Estimates, from a fitted model

# ML-estimated atomic volume Ω [Å³]; ML-estimated formation enthalpy [eV/atom]
U2Tl2V7S24H: 22, -0.87
Np3In: 25, -0.20
KPuH2O4: 12.7, -2.20
PuGe2Te2: 26, -0.70
Na4Mo0.05U0.95Cr3O14: 14.7, -2.16
K2Mn2U3O14: 14.4, -2.82
Er7U4Si5: 24, -0.58
Pu3P4C20Br4O22: 18.6, -1.19
AlUIn: 23, -0.27
U4Cu3P6O24: 13.2, -2.77
UTl2Cu2Se4: 24, -0.72
CeTh6Sb9: 29, -1.09
ThH18Se2O17: 10.2, -1.21
Cd2MgUO6: 12.8, -2.48
USnAu: 24, -0.44
Rb2USI2O12 (space group P2_1/c): 17.4, -1.71